Calculated results with some random noise added

We ran approximate HSE06 on Al on Ga's site next to interstitial N in wurtzite GaN and found that its (+2/+1) level measured from the valence band maximum is 0.06 eV.
When Si on Al's site next to interstitial N in wurtzite AlN is calculated with approximate HSE06, the transition level above valence band (+2/+1) is 1.25 eV.
When a lutetium atom occupying a hafnium site beside lanthanum at a hafnium site in monoclinic HfO2 (P21/c) is calculated with approximate HSE06 (remark: the host may rearrange around La_Hf–Lu_Hf(0)), the transition level above valence band (0/-2) is 1.53 eV.
We ran approximate HSE06 on the nearest-neighbour configuration of the F-on-O substitution and a single C atom replacing O in alpha-Al2O3 (remark: C_O–F_O(+5) may not be converged; C_O–F_O(+4) may not be converged; the host may rearrange around C_O–F_O(+5)) and found that its thermodynamic +5/+4 level above the valence band is 0.61 eV.
When a complex of Ge at a Zr site and an Y_Zr substitution in monoclinic ZrO2 (P21/c) is calculated with approximate HSE06, the thermodynamic 0/-1 level above the valence band is 0.77 eV.
We ran approximate HSE06 on a complex of Mg in place of one Zn atom and a F atom at an interstitial site in InGaZnO4 (P2/m) (an ordered alloy) (remark: Mg_Zn–F_i(+1) can rearrange into a lower defect; Mg_Zn–F_i can rearrange into a lower defect; the host may rearrange around Mg_Zn–F_i(+1)) and found that its E(+1/0) − E_VBM is 0.11 eV.
We ran approximate HSE06 on the nearest-neighbour pair of one Zr atom in place of a host Si atom and one Mg atom in place of a host Si atom in α-quartz SiO2 (remark: Mg_Si–Zr_Si(0) has rearranged away from the named sites; the host may rearrange around Mg_Si–Zr_Si(0)) and found that its thermodynamic 0/-2 level above the valence band is 3.75 eV.
When Na occupying one Zn site next to substitutional Ag on the Zn site in wurtzite ZnO is calculated with approximate HSE06, the (-1/-2) level measured from the valence band maximum is 1.6 eV.
We ran approximate HSE06 on the Ge_Si-Si_i complex in Si-I and found that its +2/0 level relative to the VBM is 0.33 eV.
When the Cl_S-Cl_S complex in bulk 2H-MoS2 is calculated with approximate HSE06 (remark: at or just beyond a band edge in HSE06), the transition level above valence band (0/-1) is 1.28 eV.